# ML estimates for materials that may not exist

ML-r2SCAN+rVV10 gives a neutral vacant selenium site in Y3GdSe6 (Pnnm) (Se-rich) an energy of formation of 3.23 eV. ML-r2SCAN predicts that a neutral vacant vanadium site in LaVO4 (C2/c) (V-rich) has an energy of formation of 12.73 eV. ML-r2SCAN predicts that a neutral vacant nitrogen site in Th2Mg2N3 (C2/m) (N-rich) has an energy of formation of 4.03 eV. ML-r2SCAN gives a neutral O vacancy in Sr3In(ScO3)3 (R-3) (O-rich) an energy of formation of 5.25 eV.